Surrogate-model predictions

ML-HSE06 run on α-quartz SiO2, Ge_Si substitutional defect with one K atom in place of a host Si atom as its nearest neighbour finished: defect-pair binding energy for Ge_Si(0) + K_Si(+1) + h⁺ → Ge_Si–K_Si(+2) = 0.49 eV
surrogate HSE06 run on monoclinic HfO2, Ca on Hf's site next to interstitial N finished: fixed-charge binding energy for Ca_Hf(-2) + N_i(+1) → Ca_Hf–N_i(-1) = 1.2 eV
estimated HSE06 run on β-Ga2O3 [C2/m], Nb on Ga's site next to Sn on Ga's site finished: complex binding energy for total charge +3 = -0.66 eV
surrogate HSE06 hybrid DFT run on α-Al2O3, defect pair of a Ti-on-Al substitution and interstitial vanadium finished: association energy for (Ti_Al-vanadium_i) (q = +3) from Ti_Al (q = +1) + vanadium_i (q = +2) (> 0 is attractive) = -0.79 eV